# A fitted model's guesses for known or invented materials

| crystal | symmetry | method | R at λ = 633 nm [%] |
|---|---|---|---|
| ScHfAu2N | P3m1, trigonal | ML-r2SCAN | 48.3 |
| La2PdInC | P4/mmm, tetragonal | ML-r2SCAN | 54.4 |
| YNb2SiNi3Pt3 | P63/mmc, hexagonal | ML-r2SCAN | 54.2 |
| BeAl2Fe2Rh | P-1 | ML-r2SCAN | 54.0 |
| Au4TaS4 | I4/m, tetragonal | ML-r2SCAN+rVV10 | 33.7 |
| Ge2TiPd4P4 | Pm, monoclinic | ML-r2SCAN | 52.5 |
| CaZnGa4 | Immm | ML-r2SCAN | 69.4 |
| Pd5CuSi6 | Immm, orthorhombic | ML-r2SCAN | 56.4 |
| SrCaInPPd3 | R32, rhombohedral | ML-r2SCAN | 49.9 |
| Ca2ZnSn3 | P63/mmc, hexagonal | ML-r2SCAN | 56.7 |
| Ca3Pd8Ag | Immm | ML-r2SCAN | 58.5 |
| Mg3Sn5 | P4/mmm | ML-r2SCAN | 84.8 |
| Y3SnGe2 | P63/mmc, hexagonal | ML-r2SCAN | 50.0 |
| SrMgGa4 | Pnnm, orthorhombic | ML-r2SCAN | 61.0 |
| CaNiGaSn | C2/m, monoclinic | ML-r2SCAN | 51.2 |
| CaAl24Cu3B4 | P4/mmm | ML-r2SCAN | 73.4 |
| VFe4Co3Be16 | P-43m, cubic | ML-r2SCAN | 55.3 |
| NiAu6 | C2/m | ML-r2SCAN | 68.3 |
| Ir2PdZn3 | Cmmm, orthorhombic | ML-r2SCAN | 52.1 |
| Na2Y9Sn3Pd30 | R3m | ML-r2SCAN | 55.6 |
| HfAlRuIn | F-43m | ML-r2SCAN | 50.1 |
| Nd2Zn5Ge4 | Amm2, orthorhombic | ML-r2SCAN | 57.8 |
| Sc3TiFe2As12 | I4/mmm | ML-r2SCAN | 55.5 |
| La4Ru3Ag | P4/mmm, tetragonal | ML-r2SCAN | 55.7 |
| Sr2ZnSnN | P21/m, monoclinic | ML-r2SCAN+rVV10 | 36.0 |
| Ca2RhPd3Bi4 | P-31m, trigonal | ML-r2SCAN+rVV10 | 54.0 |
| Zr3Rh2Pd2 | P4/mbm, tetragonal | ML-r2SCAN | 49.3 |
| SrCaLa2Ni | P4/mmm, tetragonal | ML-r2SCAN | 57.0 |
| V2OsGa2Al3 | P-4m2, tetragonal | ML-r2SCAN | 50.2 |
| CaZr4Zn2Ge | P4/mmm, tetragonal | ML-r2SCAN | 52.8 |
| Pd3In | Pm-3m, cubic | ML-r2SCAN | 66.5 |
| YAg3Ga2 | C2/m, monoclinic | ML-r2SCAN | 63.1 |